Estimates, from a fitted model

# ML-estimated Debye temperature [K]; ML-estimated heat conductivity [W/(m K)]; ML-estimated mean atomic volume [Å³]
MgRu2Sb2: 310 13.6 18.6
Ho2Bi5: 140 14.1 29
CoSiBRu: 570 14.1 10.3
TlNi2O3.8Te0.2 [Fd-3m, No. 227]: 320 2.99 11.7
Si1.56P1.44Mo5 [I4/mcm, No. 140]: 400 13.9 14.1
EuCo2B2C [I4/mmm, No. 139]: 440 15.2 11.4
NbCoSVZr: 350 5.9 15.4
SiRu3: 430 18.6 13.1
Au0.22Pd0.78Te2: 200 12.9 25
Yb2W2O7: 390 4.22 11.9
CaZnAsF: 350 2.66 17.8
Hf0.1Mo0.9 [Im-3m, No. 229]: 410 89 16.0
Ag2Mn2Sb2O: 170 5.1 19.0
Nb4.72V0.05Te4: 250 3.95 22
Nb7B8Ru6: 540 19.3 11.6
InGePd2: 210 19.3 16.3
Bi2Ru [Pnnm]: 210 3.37 24
La3H4Pd4: 240 18.7 15.9
Y3Si2: 370 2.50 24
Eu0.1La0.9Pd3: 270 35.7 18.3
Eu2RhIn8: 190 23.2 25
Cu2AgSe2: 200 2.61 18.9
BiF2: 220 2.37 16.0
Fe2.5608Eu0.0792GeTe2: 220 3.42 19.3